Zn5Ga10Si3Ge2P20 (I-4)
functional: ML-DD-r2SCANH with spin-orbit coupling
predicted energy band gap: 2.06 eV

La2Mn6Pb7RuTe24 (R-3)
functional: ML-HSE06 hybrid DFT
predicted energy band gap: 0.00 eV

C10H14MnN8O2 (P-1)
functional: an ML model of an optimally tuned hybrid with spin-orbit coupling
predicted energy band gap: 5.21 eV

CsBaY(BO3)2 (R3m)
functional: ML-HSE06 hybrid DFT
predicted energy band gap: 5.56 eV